Machine-learned estimates follow: all values approximate what the named method would give, and none is a calculation or measurement. Some random noise has been added.

Within ML-predicted HSE, the binding energy (positive if they attract) (between neutral defects) for Hf on Ga's site next to interstitial C in wurtzite GaN (P63mc) comes to 1.84 eV.
For the complex formed by Na at the In position and a Mn interstitial in ZnGaInO₄ (#10, ordered alloy phase), the ML-predicted HSE complex binding energy for neutral defects (> 0 is attractive) is 5.3 eV.
Our ML-predicted r²SCAN estimate of the relaxed interfacial work of separation for the Ga(010)/AlF3(10-10) (rhombohedral trifluoride structure) interface after the addition of 2.5e14 H atoms per square centimetre (remark: not checked against measurements) is 0.2 J/m^2.
The entry for a defect pair of S in an interstitial position and Na in an interstitial position (S<sub>i</sub>–Na<sub>i</sub>) in corundum (aluminum oxide) records the ML-predicted HSE binding energy E<sub>b</sub> for neutral pair from neutral constituents (energy released on pairing) as about 4.2 eV.
The ML-predicted HSE number for the E_b for neutral pair from neutral constituents (isolated defects minus complex) of Ge-site vanadium complexed with a Fe interstitial in zinc-blende Si0.5Ge0.5 (F-43m, modeled as an ordered alloy) is about 1.23 eV.
The interfacial segregation energy obtained with ML-predicted r²SCAN for an interstitial S atom located at the Si(111)/Mg2La (relaxed from COD 2206344) boundary (remark: an idealized interface) is -3.1 eV.
The table lists the ML-predicted HSE complex binding energy for neutral defects (energy cost of separating the pair) for the Cu_Zn–Zrᵢ center in wurtzite zinc oxide as about 3.28 eV.
What does ML-predicted r²SCAN give for the interfacial segregation energy (energy at the preferred interface site, taking the semiconductor interior as zero) of substitutional Sn on the Ge site at the Re/Ge(100) interface (remark: an idealized interface)? -0.1 eV.
Density functional theory with ML-predicted HSE puts the total complex binding energy (summed formation energies of the neutral constituents minus that of the neutral cluster) for the Te2InV complex in diamond-cubic Ge at about 5.4 eV.
Next is one Ti atom in an interstitial position trapped by a vacant site bordered by one C in substitutional positions in diamond cubic Si, where ML-predicted HSE puts the sequential binding energy (energy with which the preformed neutral cluster holds one further neutral interstitial) at 4.15 eV.
Question: For an extra Zn atom between lattice sites sitting between the Zn film and the Si(100) surface (remark: an idealized interface), what is the interfacial dopant segregation energy in ML-predicted r²SCAN? Answer: about -2.2 eV.
